{"formula": "monoclinic ordered PdGe0.25Si0.75 (001)", "sg": "Pm", "xc": "ML-r2SCAN", "work function [eV]": 4.59}